tetragonal Sc5Pd4Pt (space group #123) was studied in ML-r2SCAN, where its interband ε_2 at 5 eV equals 15.3.
Within ML-r2SCAN, MnFeIr9Rh (space group P1) is found to have a transverse acoustic velocity of 2.97 km/s.
orthorhombic Pt2Au4Ge (space group #65) was studied in ML-r2SCAN, where its N(E_F) including spin-orbit coupling equals 0.330 per eV per atom.
Within ML-r²SCAN+rVV10, Ir(001) on Sr-terminated SrMoO3(001) (remark: this method failed a lab check) is found to have a contact angle θ of 115 °.
Within ML-r2SCAN, monoclinic ZnIn6As (space group #12) is found to have a reflectivity at 633 nm of 78.4 %.
trigonal La3Zr2N4 (space group #164) was studied in ML-r²SCAN+rVV10, where its plasmonic quality factor −ε_1/ε_2 at 633 nm equals 0.52.
Within ML-r²SCAN+U, triclinic Bi4Zn3V2O14 (space group #2) is found to have a highest magnetic moment on any atom of 0.79 μ_B.
monoclinic Nb4Ag2S (space group #12) was studied in ML-r2SCAN, where its L* value equals 79.4.
Within ML-r2SCAN, triclinic InGaCu2HgS5 (space group #2) is found to have a m*_pol (electron) of 0.127 m₀.
Within ML-r2SCAN, trigonal TeScIn2Ga2 (space group #164) is found to have a highest plasma frequency ω_p in any direction of 5.40 eV.
orthorhombic MgCo3AgSbF13 (space group #36) was studied in ML-r²SCAN+U, where its bandgap pressure coefficient α_P equals -16 meV/GPa.
monoclinic ScCuTeSe (space group #14) was studied in ML-DD-r²SCANH with spin-orbit coupling, where its DD-r2SCANH minimum direct gap minus fundamental gap equals 0.023 eV.
Within ML-r2SCAN, CsNaC2 (space group Pbcm) is found to have a single-crystal elastic constant C13 of 15 GPa.
tetragonal ScInAlN (space group #129) was studied in ML-r2SCAN, where its ratio of bulk modulus to shear modulus equals 2.07.
Mg2ZrPt9 (space group P4/mmm) was studied in ML-r2SCAN, where its lowest plasma frequency ω_p equals 3.95 eV.
orthorhombic CoIrP (space group #62) was studied in ML-r2SCAN, where its single-crystal elastic constant C33 equals 400 GPa.
A H interstitial defect (H_i) in rhombohedral Li8TaNb7O24 (space group #146) (in the growth regime where the defect forms most readily) was studied in ML-r²SCAN with HSE06 band edges (remark: further charges may be stable), where its charge-state +1 formation energy (E_F at the VB maximum) equals -2.64 eV.
Within ML-r2SCAN, orthorhombic GdNiIn2 (space group #63) is found to have a v_F,rms of 4.92 ×10⁵ m/s.
Within ML-r2SCAN, orthorhombic NiCr2Pt6 (space group #69) is found to have a ρλ along the most favorable axis of 10.3 ×10⁻¹⁶ Ω m².
Within ML-r2SCAN, orthorhombic V6CoIr (space group #65) is found to have an interband ε_2 at 2 eV of 34.7.
Cccm SrGa2Te4(010) on R-3 BaSnF6(11-20) was studied in ML-r²SCAN+rVV10, where its interfacial dipole shift equals -0.28 eV.
Within ML-r2SCAN, hexagonal Ba5InO5 (space group #187) is found to have a reflectivity at 650 nm of 14.5 %.
rhombohedral K4NaPu3O8 (space group #166) was studied in ML-r2SCAN, where its interband ε_2 at 0.5 eV equals 3.07.
Within ML-r2SCAN, cubic SrMgCuIn (space group #216) is found to have a reflectance trough wavelength of 465 nm.